Surrogate-model predictions

When Mg(0001) on TiTe2(0001) is calculated with ML-predicted r2SCAN+rVV10, the interface separation energy is 0.73 J/m².
When YSe(100) on ZrRh3(110) is calculated with ML-predicted r2SCAN+rVV10, the interface separation energy is 2.68 J/m².